Neural-network predictions for known or invented materials (not simulated directly)

Q: What does ML-r2SCAN give for TiC on an InAs(100) substrate?
A: The specific interfacial energy is 0.86 J/m2.

Task: estimate the ML-r2SCAN result for AuAl2 on GaAs(001).
Answer: specific interfacial energy 0.94 J/m2